{"formula": "SrSnO3/Ba0.5Pb0.5HfO3 heterojunction, pseudomorphic on LaScO3(001)", "xc": "an ML model of a dielectric-dependent hybrid+SOC", "remark": "this method failed a lab check", "hole barrier from the first layer into the second [eV]": -1.11}
{"formula": "amorphous Ge54As23Ag23", "xc": "ML-r2SCAN+rVV10", "remark": "a learned potential made the glass", "formation energy [eV/atom]": 0.20}
{"formula": "TaPt3 in contact with 3C-SiC(110)", "xc": "ML-r2SCAN with HSE06 band edges", "remark": "this method failed a lab check", "electron barrier [eV]": 0.67}
{"formula": "FeZn3", "sg": "Pm-3m", "xc": "ML-DFT (r2SCAN)", "phonon-limited resistivity at 300 K [μΩ cm]": 14.8}